Calculated results with some random noise added

{"compound": "zircon-type HfSiO4", "system": "La on Hf's site next to Ti on Hf's site", "method": "approximate HSE06", "equilibrium binding energy at the valence band's top [eV]": 0.77}
{"compound": "wurtzite AlN", "space_group": "P63mc", "system": "complex of gallium substituting for aluminum and oxygen substituting for nitrogen", "method": "approximate HSE06", "binding energy (positive if they attract) (Ga_Al(0) + O_N(+1) → Ga_Al–O_N(+1)) [eV]": 0.16}